Values estimated by a neural network for real and hypothetical materials.

Calculations on orthorhombic O4SnSr2 [Ibam, No. 72] with ML-DFT-r2SCAN (remark: without LO-TO splitting) yield a top zone-centre optical mode of 705 cm^-1.
With an ML model of a dielectric-dependent hybrid + spin-orbit coupling, we obtain for the NaNb0.75Ta0.25O3/Na0.5K0.5TaO3 heterojunction on SrTiO3(001) (remark: this method failed a lab check) a conduction band lineup (K0.5Na0.5TaO3 measured from NaTa0.25Nb0.75O3) of 0.36 eV.
Calculations on the (20-1) facet of monoclinic Ga3PtY3 [C2/m, No. 12] with an ML model of the study of adsorption in HSE06+D4 (starting from r2SCAN's structures) yield a ΔE_ads of H (HSE06-D4) of -0.63 eV.
With ML-r2SCAN+U, with HSE06's ε∞, we obtain for triclinic C16H13ClINO [P-1, No. 2] a static dielectric constant of 4.09.